Machine-learning estimates, not calculations

| crystal | symmetry | system | method | remark | result |
|---|---|---|---|---|---|
| anatase TiO2 | I41/amd | F on O's site next to interstitial N | ML-estimated HSE06 | shallow levels aren't counted | +6/+4 thermodynamic level (from VBM) 1.33 eV |
| rutile SnO2 | - | nearest-neighbour configuration of the Ca-on-Sn substitution and a single Cr interstitial | ML-estimated HSE06 | - | energy released by the reaction Ca_Sn(-1) + Cr_i(+3) → Ca_Sn–Cr_i(+2) 2.65 eV |
| Si2N2O | Cmc21 | interstitial Cu [-1], orthorhombic | ML-r2SCAN | - | hopping barrier for long-range diffusion 0.52 eV |
| BAs | - | Hf_i [+1], zinc-blende | ML-r2SCAN | - | migration energy 2.78 eV |
| Ge-I | - | vacancy left by a missing Ge atom in the first coordination shell of Pt substituting for Ge | estimated HSE06 | - | equilibrium binding energy at the conduction band's bottom 1.56 eV |
| zinc-blende SiGe | F-43m | nearest-neighbour configuration of the Mn_i defect and the Sn-on-Ge substitution, an ordered alloy | ML-estimated HSE06 | - | equilibrium binding energy at the valence band's top 0.11 eV |
| silicon | - | Se_Si-H_i pair | ML-predicted HSE06 | shallow levels aren't counted | ε(+1/0) referenced to the valence band edge 1.04 eV |
| beta-SiC | - | nearest-neighbour configuration of N at a site normally held by C and substitutional F on the Si site | ML-HSE06 | - | binding energy (positive if they attract) (F_Si(-1) + N_C(+1) + e⁻ → F_Si–N_C(-1)) 2.37 eV |
| Hf0.5Zr0.5O2 in hafnia's polar orthorhombic form, with Hf and Zr in alternate (001) planes | - | Ba on Hf's site next to Lu on Zr's site | surrogate HSE06 | - | fixed-charge binding energy for Ba_Hf(+1) + Lu_Zr(+1) → Ba_Hf–Lu_Zr(+2) 0.51 eV |
| c-BN | - | nearest-neighbor pair of a Li interstitial and Ta replacing a B atom | ML-estimated HSE06 | shallow levels aren't counted | 0/-1 thermodynamic level (from VBM) 5.28 eV |
| HfO2 | Pca21 | Ag_Hf substitutional defect directly beside the Ta-on-Hf substitution | ML-estimated HSE06 | - | binding energy (positive if they attract) (Ag_Hf(-3) + Ta_Hf(-4) → Ag_Hf–Ta_Hf(-7)) -1.26 eV |
| zircon (ZrSiO4) | - | Sr_Si-Sr_Zr pair | surrogate HSE06 | shallow levels aren't counted | E(0/-2) − E_VBM 1.56 eV |
| rhombohedral LiTaO3 | - | Sb interstitial [+3] | surrogate r2SCAN | - | hopping barrier for long-range diffusion 2.06 eV |
| diamond (C) | - | nearest-neighbour pair of an empty C lattice site and the Co_i defect | ML-estimated HSE06 | - | neutral complex dissociation energy 7.16 eV |
| theta-Al2O3 | C2/m | Ni_i defect and H at an interstitial site on neighbouring sites | estimated HSE06 | - | binding energy (positive if they attract) (H_i(-1) + Ni_i(0) → H_i–Ni_i(-1)) 0.4 eV |
| bixbyite In2O3 | - | complex of Zn occupying one In site and the Ag_In substitutional defect at nearest-neighbour separation | surrogate HSE06 | shallow levels aren't counted | +1/0 ionization level above the VBM 0.65 eV |
| zincite (ZnO) | - | pair made of Cu at the Zn position and an interstitial vanadium atom | estimated HSE06 | - | binding energy (positive if they attract) (Cu_Zn(0) + vanadium_i(+1) → Cu_Zn–vanadium_i(+1)) 1.08 eV |
| α-quartz SiO2 | P3221 | substitutional Be on the Si sublattice paired with substitutional S on the O sublattice | surrogate HSE06 | - | pair binding energy (Be_Si(+1) + S_O(+2) → Be_Si–S_O(+3)) 6.73 eV |
| wurtzite GaN | P63mc | Cd atom occupying a Ga site next to a Se atom occupying a N site | estimated HSE06 | - | complex binding energy, Cd_Ga(0) + Se_N(+1) → Cd_Ga–Se_N(+1) 0.24 eV |
| molybdenite (MoS2) | P63/mmc | Nb-on-Mo substitution and one Nb atom in place of a host Mo atom on neighbouring sites | ML-predicted HSE06 | - | binding energy at E_F = mid-gap -0.53 eV |
| wurtzite BeO | - | nearest-neighbor pair of Y at a Be site and F replacing an O atom | ML-estimated HSE06 | - | binding energy when E_F lies at mid-gap -0.35 eV |
| monoclinic Ga2O3 | - | Re substituting for Ga paired with C at a site normally held by Ga at nearest-neighbour distance | estimated HSE06 | - | pair binding energy (C_Ga(+1) + Re_Ga(+2) → C_Ga–Re_Ga(+3)) 0.15 eV |
| bulk 2H-WS2 | - | nearest-neighbor pair of a F_i interstitial and a Hf_W substitution | ML-predicted HSE06 | - | binding energy (positive if they attract) (between neutral defects) 0.51 eV |
| zinc-blende InP | - | In at an interstitial site with the As-on-P substitution as its nearest neighbour | surrogate HSE06 | - | binding energy, neutral complex from neutral partners 0.23 eV |
| α-quartz GeO2 | P3121 | Se_O substitution beside an Ag_Ge substitution | ML-estimated HSE06 | shallow levels aren't counted | (0/-1) level measured from the valence band maximum 2.33 eV |
| beta-Si3N4 | - | complex of Ga replacing a Si atom and P at a N site | ML-estimated HSE06 | - | energy released by the reaction Ga_Si(-1) + P_N(+1) → Ga_Si–P_N(0) 1.07 eV |
| monoclinic ZrO2 | - | C occupying one O site as a nearest neighbour of the I-on-O substitution | estimated HSE06 | - | binding energy (positive if they attract) (Fermi level at the conduction band's bottom) 0.28 eV |
| LaAlO3 | R-3c | interstitial N atom in charge state -1, rhombohedral | estimated r2SCAN | - | migration barrier 1.29 eV |
| hexagonal La2O3 | - | N substituting for O next to the Be_i defect | ML-estimated HSE06 | - | charge-neutral pair binding energy 1.69 eV |
| bulk 2H-WSe2 | - | nearest-neighbor pair of titanium at a tungsten site and niobium in place of one tungsten atom | ML-HSE06 | - | energy gain upon Nb_W(-1) + Ti_W(0) → Nb_W–Ti_W(-1) -0.07 eV |
| CuAu-type InGaAs2 | - | Li on Ga's site next to Sr on In's site, an ordered alloy | surrogate HSE06 | - | fixed-charge binding energy for Li_Ga(0) + Sr_In(-1) → Li_Ga–Sr_In(-1) 0.24 eV |
| tetragonal strontium titanate | I4/mcm | pair made of a Sr interstitial and a vanadium interstitial defect | estimated HSE06 | shallow levels aren't counted | (4+/3+) level relative to the valence band maximum 2.47 eV |